Surrogate-model predictions

bromellite (BeO), W-F pair (W_Be–F_O) by surrogate HSE06 hybrid DFT (remark: shallow levels aren't counted) → charge-state transition level (3-/4-) referenced to the VBM 9.33 eV
alpha-Al2O3 (R-3c), vacancy of O next to interstitial Na by estimated HSE06 hybrid DFT (remark: shallow levels aren't counted) → charge-state transition level (-/3-) referenced to the VBM 8.02 eV
zinc blende InP (F-43m), H-Cl pair (H_i–Cl_P) by ML-predicted HSE06 hybrid DFT (remark: shallow levels aren't counted) → charge-state transition level (3+/+) referenced to the VBM 0.36 eV
β-Si3N4 (P63/m), Sc-S pair (Sc_Si–S_N) by ML-predicted HSE06 hybrid DFT (remark: shallow levels aren't counted) → charge-state transition level (0/2-) referenced to the VBM 5.05 eV